Machine-learning estimates, not calculations

| Crystal | Space group | System | Functional | Remark | Result |
|---|---|---|---|---|---|
| HfZrO$_{4}$ | Pc | Ag$_\text{Zr}$–B$_\text{Hf}$ pair, an ordered alloy | ML-estimated HSE06 | shallow levels aren't counted | transition level above valence band (-1/-2) 1.42 eV |
| θ-Al$_{2}$O$_{3}$ | - | N$_\text{O}$–Sn$_\text{Al}$ pair | ML-HSE06 | shallow levels aren't counted | transition level above valence band (0/-2) 6 eV |
| 4H-SiC | - | Ca$_\text{C}$–Pt$_\text{Si}$ pair | estimated HSE06 | shallow levels aren't counted | transition level above valence band (-1/-2) 2.33 eV |
| β-Si$_{3}$N$_{4}$ | - | Te$_\text{N}$–H$_\text{i}$ pair | ML-HSE06 | shallow levels aren't counted | transition level above valence band (+2/0) 2.41 eV |
| HfSiO$_{4}$ | I4$_{1}$/amd | Br$_\text{O}$–C$_\text{Hf}$ pair | estimated HSE06 | shallow levels aren't counted | transition level above valence band (+3/+2) 0.3 eV |
| cubic Y$_{2}$O$_{3}$ | Ia-3 | In$_\text{Y}$–F$_\text{i}$ pair | estimated HSE06 | shallow levels aren't counted | transition level above valence band (0/-1) 1.3 eV |
| C | Fd-3m | Ge$_\text{C}$–Li$_\text{i}$ pair | surrogate HSE06 | shallow levels aren't counted | transition level above valence band (0/-1) 4.25 eV |
| argutite (GeO$_{2}$) | - | C$_\text{O}$–Cu$_\text{i}$ pair | ML-estimated HSE06 | shallow levels aren't counted | transition level above valence band (+3/+2) 1.06 eV |
| m-HfO$_{2}$ | - | B$_\text{Hf}$–W$_\text{Hf}$ pair | ML-HSE06 | shallow levels aren't counted | transition level above valence band (+2/+1) 0.54 eV |
| wurtzite AlN | P6$_{3}$mc | Li$_\text{Al}$–Co$_\text{i}$ pair | estimated HSE06 | shallow levels aren't counted | transition level above valence band (+1/0) 1.51 eV |
| alpha-quartz SiO$_{2}$ | P3$_{2}$21 | Ba$_\text{Si}$–Mg$_\text{Si}$ pair | ML-predicted HSE06 | shallow levels aren't counted | transition level above valence band (-2/-4) 5.18 eV |
| hexagonal La$_{2}$O$_{3}$ | P-3m1 | Se$_\text{O}$–Sr$_\text{La}$ pair | ML-HSE06 | shallow levels aren't counted | transition level above valence band (+5/+3) 0.82 eV |